# ML estimates for possibly hypothetical materials (not calculations)

[ML-r2SCAN] LaTe/diamond(001) interface: interface energy = 4.16 J/m²